Estimates, from a fitted model

# ML-estimated out-of-plane lattice constant [Å]; ML-estimated shear modulus μ [GPa]
Pr1.9Gd0.1O3 (P-3m1): 7.5, 50
BaYMn$_{4}$O$_{7}$ (P31c): 9.1, 50
ScCrTeO$_{6}$ (P$\bar{3}$1c): 8.0, 93
KHoSe$_{2}$ (R$\bar{3}$m): 23.4, 25.3
LiCoCdI6 (P-31c): 11.1, 8.6
Pb$_{2}$TeBr$_{2}$S$_{3}$ (P4/mbm): 9.2, 11.8
NaCuF4 (I4/mcm): 9.6, 20.3
CdSnH6 (R-3): 12.3, 13.3
Gd$_{3}$Pb$_{3}$Au$_{7}$ (P6$_{3}$/m): 6.4, 23.4
Hf$_{4}$P$_{3}$ (I4/mmm): 7.5, 82
Ho$_{0.5}$Y$_{0.5}$B$_{2}$Ru$_{3}$ (P6/mmm): 3.72, 98
CaAl$_{2}$Si$_{1.9}$Ge$_{0.1}$ (P$\bar{3}$m1): 8.2, 41.0
Hf2GaP3 (P-4m2): 8.9, 80
PrCdAsO (P4/nmm): 9.8, 39.4
Bi0.198Sb0.792Pb0.02Te (P-3m1): 26.6, 18.6
Sc$_{3}$AgGeS$_{7}$ (P6$_{3}$): 6.8, 31.3